A fitted model's guesses for possibly hypothetical materials (not first-principles results).

[ML-r2SCAN+U, with HSE06's ε∞] AlNiO6Se [Pc, monoclinic]: static dielectric constant = 13.1
[ML-HSE06] Bi2HfO7Si [P1, triclinic]: static dielectric constant = 31.8
[ML-r²SCAN] Hf2N16Si9Sn [Cmcm, orthorhombic]: static dielectric constant = 11.7
[ML-r²SCAN] Ba2Nb3O7Se5V [Cm, monoclinic]: static dielectric constant = 26.3
[ML-r2SCAN+rVV10] Cd2I5Rb [C2/c, monoclinic]: static dielectric constant = 9.5
[ML-r²SCAN] AlInNaO8RbZn4 [P-3, trigonal]: static dielectric constant = 9.7
[ML-r2SCAN0] Al16O32PbSr7 [P3, trigonal]: static dielectric constant = 10.4
[ML-r²SCAN] CaCuSTe2Y [Cmcm, orthorhombic]: static dielectric constant = 18.2
[ML-r2SCAN and r2SCAN+rVV10] KPoRbSe4 [Cm, monoclinic]: static dielectric constant = 12.9
[ML-r²SCAN] MgBe4ZnF12 [P21/m]: static dielectric constant = 4.51
[ML-r²SCAN] SrIn2GeO6 [Ibca]: static dielectric constant = 12.4
[ML-HSE06] Cu2Ge3Nb2O12 [C2, monoclinic]: static dielectric constant = 14.8
[ML-r2SCAN, with HSE06's ε∞] MnO4Th [Cmmm, orthorhombic]: static dielectric constant = 28.4
[ML-r2SCAN and HSE06] Hf2(CN2)F6 [I222]: static dielectric constant = 8.9
[ML-r²SCAN] SrSi(PO4)2 [C2/c]: static dielectric constant = 7.6
[ML-r²SCAN] Li2O7Si2Zn2 [Ama2, orthorhombic]: static dielectric constant = 6.53
[ML-r2SCAN and r2SCAN+rVV10] Nb2O5 [C2/m, monoclinic]: static dielectric constant = 22.6
[ML-r²SCAN] Al4Nb3O16Ta [Pm, monoclinic]: static dielectric constant = 17.9
[ML-r2SCAN+U, with HSE06's ε∞] Sr4CrIrV2O12 [P-1]: static dielectric constant = 45.1
[ML-r2SCAN+U and HSE06] Cr2(AsO4)Br [P21/c]: static dielectric constant = 9.0
[ML-r2SCAN+U, with HSE06's ε∞] MnNb8O13Si [F-43m, cubic]: static dielectric constant = 15.4
[ML-r²SCAN] Ca2S8Ti3 [C2/m, monoclinic]: static dielectric constant = 57.2
[ML-r²SCAN] NiS2 [R-3m]: static dielectric constant = 19.2
[ML-r2SCAN and r2SCAN+rVV10] LaRbSe4Si [P2_1, monoclinic]: static dielectric constant = 9.9